Surrogate-model predictions

surrogate r2SCAN+rVV10 gives VTc (110) on Pd7Se2 (001) a work of separation W_sep of 3.8 J/m2.